Predictions of a model fitted to DFT for possibly hypothetical materials (not first-principles results)

With ML-r²SCAN+rVV10, we obtain for melt-quenched amorphous Si0.77Ga0.23O0.58N0.87 (remark: a learned potential made the glass) a density of 3.28 g/cm³. With ML-r²SCAN+rVV10 with HSE06 band edges, we obtain for the single-layer BiOCl/1T-TaS2 interface (remark: this method failed a lab check) an electron barrier of 0.62 eV. With ML-r2SCAN meta-GGA, we obtain for a neutral O vacancy in KZnTaO4 [Imma] (O-rich) a formation energy of 5.17 eV. Calculations on Co2AlSi2(01-11) on a HfSe3(001) substrate with ML-r²SCAN+rVV10 (remark: this method failed a lab check) yield a work of separation of 0.83 J/m². Calculations on the (102) surface of ThW2Si2C [P4/mmm] with ML-r2SCAN meta-GGA yield a work function of 4.03 eV. With ML-r2SCAN meta-GGA, we obtain for a dilute Mn solute in Fe [P6_3/mmc] a heat of solution from its element of 0.17 eV. With ML-r²SCAN+rVV10, we obtain for C5H6N2O2S [P-1] a mean electron effective mass of 4.9 m_e. With ML-r²SCAN with HSE06's shift, we obtain for amorphous Ti84Si16 oxide (remark: a learned potential made the glass; this method failed a lab check) a predicted Tauc gap of 4.11 eV. With ML-r²SCAN+rVV10, we obtain for Al3Sc(111) deposited on HfO2(001) (tetragonal zirconia structure) (remark: this method failed a lab check) a work of separation of 1.32 J/m². Calculations on the interface between Zr2Si and ZnTe(001) with ML-r2SCAN meta-GGA yield an interface energy of 0.45 J/m². With ML-r²SCAN+U, we obtain for Y4Cu2O9 [P-421c] a hole mass of 6.1 m_e. Calculations on MgFeRh [P4/nmm] with ML-r2SCAN meta-GGA yield a plasma frequency of 4.38 eV.